| crystal | theory | remark | EWF [eV] |
|---|---|---|---|
| film of largely disordered Tl3Hf on ZrO2, with 4.5 O/nm² at the interface | ML-r²SCAN | a learned potential made the glass; this method failed a lab check | 3.9 |
| film of largely disordered Ag3Cd on HfSiO4, with 4.5 O/nm² at the interface | ML-r²SCAN | a learned potential made the glass; this method failed a lab check | 5.7 |
| film of W3Si on HfSiO4 | ML-r²SCAN | a learned potential made the glass; this method failed a lab check | 4.3 |
| film of crystalline Mn3W on ZrO2 | ML-r²SCAN | a learned potential made the glass; this method failed a lab check | 4.0 |
| film of AgHf on HfO2, with 7 O/nm² at the interface | ML-r²SCAN | a learned potential made the glass; this method failed a lab check | 3.8 |
| film of crystalline MoNbN2 on ZrO2 | ML-r²SCAN | a learned potential made the glass; this method failed a lab check | 3.7 |
| film of W3Nb on ZrO2, with 4.5 O/nm² at the interface | ML-r²SCAN | a learned potential made the glass; this method failed a lab check | 4.1 |
| film of largely disordered Ta3Al on Al2O3 | ML-r²SCAN | a learned potential made the glass; this method failed a lab check | 3.8 |
| film of Al3Si on ZrO2 | ML-r²SCAN | a learned potential made the glass; this method failed a lab check | 3.7 |
| film of crystalline ZrN on HfSiO4, with 7 O/nm² at the interface | ML-r²SCAN | a learned potential made the glass; this method failed a lab check | 4.7 |
| largely disordered Tl3Zr on amorphous HfO2 with 2 O/nm² between them | ML-r²SCAN | a learned potential made the glass; this method failed a lab check | 3.9 |
| film of Nb3Tl on HfO2 | ML-r²SCAN | a learned potential made the glass; this method failed a lab check | 3.9 |
| film of largely disordered GaPt on Al2O3, with 7 O/nm² at the interface | ML-r²SCAN | a learned potential made the glass; this method failed a lab check | 5.5 |
| Ni3Bi on amorphous Al2O3 | ML-r²SCAN | a learned potential made the glass; this method failed a lab check | 4.2 |
| RhSb on amorphous Al2O3 | ML-r²SCAN | a learned potential made the glass; this method failed a lab check | 4.8 |
| film of crystalline OsZr on Al2O3, with 2 O/nm² at the interface | ML-r²SCAN | a learned potential made the glass; this method failed a lab check | 3.7 |
| film of BaCu on HfSiO4 | ML-r²SCAN | a learned potential made the glass; this method failed a lab check | 3.7 |
| film of MnSi3 on Al2O3, with 4.5 O/nm² at the interface | ML-r²SCAN | a learned potential made the glass; this method failed a lab check | 4.3 |
| film of largely disordered Tl3Ni on ZrO2, with 2 O/nm² at the interface | ML-r²SCAN | a learned potential made the glass; this method failed a lab check | 4.3 |
| film of crystalline Nb3ZrC4 on Al2O3 | ML-r²SCAN | a learned potential made the glass; this method failed a lab check | 4.0 |
| film of crystalline Mo on HfSiO4 | ML-r²SCAN | a learned potential made the glass; this method failed a lab check | 4.3 |
| film of Sn on HfSiO4, with 7 O/nm² at the interface | ML-r²SCAN | a learned potential made the glass; this method failed a lab check | 4.9 |
| film of crystalline AlV on ZrO2 | ML-r²SCAN | a learned potential made the glass; this method failed a lab check | 3.7 |
| film of Os on HfSiO4 | ML-r²SCAN | a learned potential made the glass; this method failed a lab check | 4.7 |
| Pt3Rh on amorphous HfO2 | ML-r²SCAN | a learned potential made the glass; this method failed a lab check | 5.1 |
| film of crystalline AlMo on HfSiO4 | ML-r²SCAN | a learned potential made the glass; this method failed a lab check | 4.1 |
| film of V3Cr on ZrO2 | ML-r²SCAN | a learned potential made the glass; this method failed a lab check | 3.9 |
| Hf3Tl on amorphous HfO2 with 2 O/nm² between them | ML-r²SCAN | a learned potential made the glass; this method failed a lab check | 3.6 |
| Ir3Nb on amorphous HfSiO4 | ML-r²SCAN | a learned potential made the glass; this method failed a lab check | 4.7 |
| Al3Mo on amorphous SiO2 | ML-r²SCAN | a learned potential made the glass; this method failed a lab check | 4.0 |
| film of Cd3Nb on ZrO2 | ML-r²SCAN | a learned potential made the glass; this method failed a lab check | 3.9 |
| film of AlSc on HfO2 | ML-r²SCAN | a learned potential made the glass; this method failed a lab check | 3.4 |